Output of a DFT surrogate for possibly hypothetical materials

With ML-DFT-r2SCAN, we obtain for Li2AgBi3Se6 (C2/m) a hole mass of 0.41 m_e.
Calculations on Cu6 Hg3 S18 Sb4 Zr3 (R3, rhombohedral) with ML-DFT-r2SCAN yield a hole mass of 2.10 m_e.
Calculations on Cr2 Cu1 Nb4 O17 Sc2 (C2/c, monoclinic) with ML-r²SCAN+U yield a hole mass of 12.5 m_e.
Calculations on Cu1 O2 Se3 Y3 (Pnma, orthorhombic) with ML-DFT-r2SCAN yield a hole mass of 0.76 m_e.